Approximate values: calculated results with some random noise added.

The approximate r²SCAN+rVV10 with HSE06 band edges value of the conduction offset (film less substrate) for a BaO(100)/WS₂(0001) stack is 2.54 eV.
As for F-43m TiPtGe(110) on Pm-3m CsPbBr3(110), the conduction offset (film less substrate) with approximate r²SCAN+rVV10 with HSE06 band edges comes out at -0.23 eV.
With approximate r²SCAN+rVV10 with HSE06 band edges, the conduction offset (film less substrate) for a Bi₂Te₃(0001)/KMgF₃(110) stack is -4.2 eV.
The approximate r²SCAN+rVV10 with HSE06 band edges value of the conduction offset (film less substrate) for a polar orthorhombic ZrO₂(100)/Ba₂ZrS₄(001) stack is about 2.2 eV.
The table lists the approximate r²SCAN+rVV10 with HSE06 band edges conduction offset (film less substrate) for a SiO₂(100) (P4₁2₁2)/SnF₃(110) stack as about 1.89 eV.
Question: For a Sr₃V₂O₈(0001)/Nb₂O₅(100) stack, what is the conduction offset (film less substrate) in approximate r²SCAN+rVV10 with HSE06 band edges? Answer: about 1.89 eV.
According to approximate r²SCAN+rVV10 with HSE06 band edges, the conduction offset (film less substrate) for a LaGaO₃(001)/Dy₂O₃(110) stack (remark: 4f levels left out) equals -0.20 eV.
The approximate r²SCAN+rVV10 with HSE06 band edges number for the conduction offset (film less substrate) of a Zn₂SnO₄(010) [spinel (110)]/Cu₂CdGeSe₄(001) stack is about 0.7 eV.
In the approximate r²SCAN+rVV10 with HSE06 band edges description of a PbSb₂O₆(11-20)/TiO₂(101) (P4₂/mnm) stack, the conduction offset (film less substrate) is about -0.3 eV.
As for a Si(100)/BiInO₃(110) stack, the conduction offset (film less substrate) with approximate r²SCAN+rVV10 with HSE06 band edges comes out at -0.85 eV.
With the approximate r²SCAN+rVV10 with HSE06 band edges functional, the conduction offset (film less substrate) for a SiC(110) (F-43m)/LaYO₃(001) stack works out to -1.72 eV.
Approximate r²SCAN+rVV10 with HSE06 band edges predicts the conduction offset (film less substrate) for Pbcn CaNb2O6(010) on I-42d SiO2(110) to be about -2.15 eV.
